Compound & Functional & Remark & Result \\
\hline
amorphous SiO$_{2}$-La$_{2}$O$_{3}$-TiO$_{2}$ (21.3 mol% TiO$_{2}$ and 12.4 mol% La$_{2}$O$_{3}$, balance SiO$_{2}$) & ML-HSE & a learned potential made the glass & predicted electronic gap counting tail states 4.81 eV \\
amorphous Se$_{38}$Li$_{24}$Si$_{20}$Ga$_{18}$ & ML-HSE & a learned potential made the glass & predicted bandgap energy with band tails omitted 2.48 eV \\
amorphous Se$_{32}$Sb$_{20}$Te$_{19}$Ge$_{15}$As$_{14}$ & ML-r2SCAN+D3 & a learned potential made the glass & predicted bandgap energy with band tails omitted 1.26 eV \\
amorphous Ga$_{77}$Ge$_{23}$ & ML-r2SCAN+D3 & a learned potential made the glass & predicted bandgap energy with band tails omitted 1.64 eV \\